Estimates only: a machine-learned model predicted what each named method would give, and no value below is a calculation or measurement. Some random noise has been added.

Our ML-estimated HSE06 estimate of the binding energy (cost of moving the two defects far apart, all species neutral) for an interstitial Nb atom adjacent to substitutional La on the In site in InGaZnO4 is 0.67 eV.
For reference, the ML-estimated HSE06 binding energy (separated minus paired, all defects neutral) for a complex of H at an interstitial site and one H atom in an interstitial position at nearest-neighbour separation in SiGe is about 2.47 eV.
Note on Ge at a site normally held by Al paired with C substituting for Al at nearest-neighbour distance in θ-Al2O3 (remark: all defects neutral): pair binding energy with ML-estimated HSE06 is 0.7 eV.
We consider a single vanadium interstitial at the Si(001) face beneath a layer of Mo3Ge (remark: an idealized interface), for which the ML-estimated r2SCAN solute segregation energy (energy with the dopant at its preferred interface site less that with it in the semiconductor) is -2.61 eV.
This section concerns an interstitial Ni atom in the first coordination shell of Cu occupying one Ge site in germanium (remark: all defects neutral), whose binding energy in ML-estimated HSE06 is 1.42 eV.
We report the ML-estimated r2SCAN interfacial dopant segregation energy for Ta2B on Si(111) with an extra Na atom between lattice sites at the interface (remark: an idealized interface) as -1.8 eV.
If you need the work of separation for CuPd(110) in contact with YF3(001) (β-YF3 structure) across an interface containing 5.7e14 B atoms per square centimetre (remark: this method failed a lab check: a work of adhesion's change between two substrates), ML-estimated r2SCAN+rVV10 gives 0.60 J/m².
For the Ir(001)/anti-CdI2-type Nb2C(01-11) junction incorporating 9.6e14 C atoms per square centimetre (remark: this method has passed no lab check, and failed one on pairs that react), the relaxed adhesion energy (work per area to split the interface, minimized over which surface keeps the impurity) at the ML-estimated r2SCAN+rVV10 level of theory is 4.3 J/m².
Entry for the Ti interstitial where Yb meets Si(001) (remark: an idealized interface): ML-estimated r2SCAN segregation energy (negative when the best interface site is more stable than a site inside the semiconductor) = about -0.2 eV.
This section concerns the N monovacancy and the Nb_B substitutional defect side by side in bulk hexagonal BN, whose binding energy (drop in energy from two distant neutral defects to one neutral pair) in ML-estimated HSE06 is about 4.4 eV.
Applied to substitutional Ni on the B site adjacent to an interstitial Sc atom in BN (P63/mmc), ML-estimated HSE06 gives the neutral complex binding energy as 4.3 eV.
For one O atom in an interstitial position placed at the HfMo2 (relaxed from COD 1522747)-on-Si(001) interface (remark: an idealized interface), the segregation energy (energy change on moving the dopant from inside the semiconductor to its most stable interface site) at the ML-estimated r2SCAN level of theory is -0.3 eV.
For the pair dissociation energy (energy needed to split the neutral pair into isolated neutral defects) of a defect pair in SiGe, ordered as zinc blende (the real alloy is random) with an interstitial Pd atom next to Ag at an interstitial site, ML-estimated HSE06 yields 1.1 eV.
With ML-estimated r2SCAN, the work of separation for SiO2(111) (α-cristobalite structure) coated with W(110), with an amount of Cr equivalent to 0.40 ML at the boundary (remark: not checked against measurements) is 1.5 J/m2.
[ML-estimated r2SCAN] The relaxed interfacial work of separation for the Ru(0001)/B-type pentoxide-type Nb2O5(111) interface with P at 0.25 monolayer coverage (remark: not checked against measurements) is 0.1 J/m2.
For a system consisting of a complex of C at a site normally held by O and Bi substituting for Ge at nearest-neighbour separation in quartz-type GeO2, the ML-estimated HSE06 binding energy (drop in energy from two distant neutral defects to one neutral pair) is 4.2 eV.
Estimated pair binding energy (neutral charge states, negative if unbound) for the first-neighbour pair formed by the Nb interstitial and substitutional O on the Se site in WSe2 (P63/mmc) (ML-estimated HSE06): 1.8 eV.
The ML-estimated r2SCAN value of the interface segregation energy (lowest-energy interface site minus semiconductor bulk site) for the V3Pt (relaxed from COD 1538794)/Si(111) interface with Mn at an interstitial site (remark: an idealized interface) is about -1.9 eV.
